Crystal	Symmetry	System	Method	Remark	Result
Nb2Co4O11	C2/m	(110) face, from the bulk band edges	ML-HSE06	-	VBM depth below vacuum 7.39 eV
interface of Hg0.1875Zn0.3125Mg0.5S with In0.0625Al0.75Ga0.1875As (substrate: In0.96Ga0.04P(001))	-	-	ML-HSE06+SOC	this method failed a lab check	conduction-band edge of In0.0625Al0.75Ga0.1875As above that of Hg0.1875Zn0.3125Mg0.5S 0.41 eV
Mg10Sn2Hg3Se17	P2/c	-	ML-HSE06	-	electronic dielectric constant 6.82
Ba2Ni3Zn8Al6	R-3m	(0001) surface	ML-PBEsol	-	surface energy σ 0.91 J m⁻²